Crystal & Symmetry & Functional & Ratio of bulk modulus to shear modulus \\
\hline
CsSbSe2O8 & P212121 & ML-DFT (r2SCAN) & 1.71 \\
Sn2PtNi & P-3m1 & ML-DFT (r2SCAN) & 2.58 \\
BiHfCa2N2 & Im-3m & ML-r²SCAN+rVV10 & 1.79 \\
Ni4CoGe3Te5 & P-3m1 & ML-DFT (r2SCAN) & 1.83 \\